Surrogate-model predictions

Crystal; Functional; Work of separation [J m⁻²]
SrO(100) (Fm-3m) on top of InSbS3(001) (Pnma); surrogate r²SCAN+rVV10; 0.5